Machine-learning estimates, not calculations

Compound & Symmetry & System & Method & Remark & Result \\
\hline
bixbyite indium oxide & - & F–C defect pair (F$_{\mathrm{i}}$–C$_{\mathrm{i}}$) & ML-hybrid DFT (HSE06) & shallow levels aren't counted & transition level ε(+2/+1) measured down from the CBM 0.95 eV \\
4H-silicon carbide & #186 & C–In defect pair (C$_{\mathrm{i}}$–In$_{\mathrm{Si}}$) & surrogate hybrid DFT (HSE06) & shallow levels aren't counted & transition level ε(+1/0) measured down from the CBM 1.61 eV \\
2H-molybdenum disulfide & - & O–Al defect pair (O$_{\mathrm{i}}$–Al$_{\mathrm{Mo}}$) & ML-hybrid DFT (HSE06) & shallow levels aren't counted & transition level ε(0/−1) measured down from the CBM 1.37 eV \\
rutile SnO2 & P42/mnm & Al on Sn's site next to Mn on Sn's site & ML-hybrid DFT (HSE06) & shallow levels aren't counted & transition level ε(0/−1) measured down from the CBM 1.33 eV \\
aluminum nitride & - & Zn–As defect pair (Zn$_{\mathrm{Al}}$–As$_{\mathrm{N}}$) & ML-predicted hybrid DFT (HSE06) & shallow levels aren't counted & transition level ε(+3/+2) measured down from the CBM 5.05 eV \\
α-beryllium oxide & - & La–Ge defect pair (La$_{\mathrm{Be}}$–Ge$_{\mathrm{Be}}$) & ML-predicted hybrid DFT (HSE06) & shallow levels aren't counted & transition level ε(−1/−2) measured down from the CBM 0.99 eV \\
h-BN & P63/mmc & Ga on B's site next to Zn on B's site & estimated hybrid DFT (HSE06) & shallow levels aren't counted & transition level ε(0/−1) measured down from the CBM 3.66 eV \\
C-type yttrium oxide & - & Ta–Fe defect pair (Ta$_{\mathrm{Y}}$–Fe$_{\mathrm{Y}}$) & estimated hybrid DFT (HSE06) & shallow levels aren't counted & transition level ε(+1/0) measured down from the CBM 1.12 eV \\
quartz-type germanium dioxide & - & H–Mg defect pair (H$_{\mathrm{i}}$–Mg$_{\mathrm{Ge}}$) & ML-estimated hybrid DFT (HSE06) & shallow levels aren't counted & transition level ε(+1/0) measured down from the CBM 3.62 eV \\
ordered Hf$_{0.5}$Zr$_{0.5}$O$_{2}$ & #7 & Y–Sc defect pair (Y$_{\mathrm{Zr}}$–Sc$_{\mathrm{Hf}}$), alloy in an ordered configuration & ML-predicted hybrid DFT (HSE06) & shallow levels aren't counted & transition level ε(0/−2) measured down from the CBM 4.43 eV \\
monoclinic hafnium oxide & #14 & vacancy–Y defect pair (Va$_{\mathrm{Hf}}$–Y$_{\mathrm{Hf}}$) & ML-estimated hybrid DFT (HSE06) & shallow levels aren't counted & transition level ε(−1/−3) measured down from the CBM 3.53 eV \\
alpha-alumina & #167 & Fe–Ca defect pair (Fe$_{\mathrm{Al}}$–Ca$_{\mathrm{Al}}$) & surrogate hybrid DFT (HSE06) & shallow levels aren't counted & transition level ε(+1/0) measured down from the CBM 7.14 eV \\
gallium arsenide & - & N–Li defect pair (N$_{\mathrm{i}}$–Li$_{\mathrm{Ga}}$) & ML-predicted hybrid DFT (HSE06) & shallow levels aren't counted & transition level ε(0/−1) measured down from the CBM 1.16 eV \\
gallium nitride & - & Y–K defect pair (Y$_{\mathrm{Ga}}$–K$_{\mathrm{Ga}}$) & estimated hybrid DFT (HSE06) & shallow levels aren't counted & transition level ε(0/−1) measured down from the CBM 2.02 eV \\